Surrogate-model predictions

Task: estimate the surrogate r2SCAN meta-GGA result for Cuᵢ diffusion in wurtzite beryllia (1- charge state).
Answer: migration barrier 0.78 eV

Task: estimate the ML-HSE06 hybrid DFT result for Co migration by the interstitial mechanism in SiGe in F-43m (ordered zinc-blende, charge 0).
Answer: migration barrier 0.4 eV

Task: estimate the ML-estimated r2SCAN meta-GGA result for Y migration by the interstitial mechanism in Ge in Fd-3m (diamond-cubic, charge +3).
Answer: migration barrier 1.29 eV

Task: estimate the ML-r2SCAN meta-GGA result for Siᵢ diffusion in cuprite copper(I) oxide (2+ charge state).
Answer: migration barrier 0.78 eV

Task: estimate the estimated r2SCAN meta-GGA result for Asᵢ diffusion in wurtzite zinc(II) oxide (1+ charge state).
Answer: migration barrier 0.81 eV

Task: estimate the ML-r2SCAN meta-GGA result for Sᵢ diffusion in α-quartz silicon dioxide (1+ charge state).
Answer: migration barrier 0.87 eV

Q: What does ML-estimated r2SCAN meta-GGA give for Nᵢ diffusion in rutile stannic oxide (3- charge state)?
A: The migration barrier is 1.44 eV.

Q: What does surrogate HSE06 hybrid DFT give for Geᵢ diffusion in zinc blende cadmium telluride (neutral charge state)?
A: The migration barrier is 0.59 eV.

Q: What does ML-estimated r2SCAN meta-GGA give for Nbᵢ diffusion in ordered zinc blende In₀.₅Ga₀.₅As (2+ charge state)?
A: The migration barrier is 1.21 eV.

Task: estimate the surrogate r2SCAN meta-GGA result for Na migration by the vacancy mechanism in AlN in P63mc (wurtzite, on Al's site, paired with a vacancy of Al, charge -5).
Answer: migration barrier 2.49 eV

Q: What does ML-predicted r2SCAN meta-GGA give for Asᵢ diffusion in zinc blende ZnSe (1+ charge state)?
A: The migration barrier is 0.6 eV.

Task: estimate the surrogate r2SCAN meta-GGA result for v_Ga-mediated W_Ga diffusion in zinc blende gallium(III) arsenide (2- charge state).
Answer: migration barrier 2.24 eV

Q: What does ML-predicted r2SCAN meta-GGA give for Pᵢ diffusion in 3C-silicon carbide (1+ charge state)?
A: The migration barrier is 1.94 eV.

Task: estimate the ML-estimated HSE06 hybrid DFT result for Crᵢ diffusion in θ-aluminum oxide (1+ charge state).
Answer: migration barrier 0.42 eV

Q: What does ML-r2SCAN meta-GGA give for v_Ru-mediated S_Ru diffusion in hcp ruthenium metal?
A: The migration barrier is 1.76 eV.

Task: estimate the ML-estimated HSE06 hybrid DFT result for Te migration by the vacancy mechanism in YF3 in Pnma (orthorhombic, on F's site, paired with a vacancy of F, charge 0).
Answer: migration barrier 1.67 eV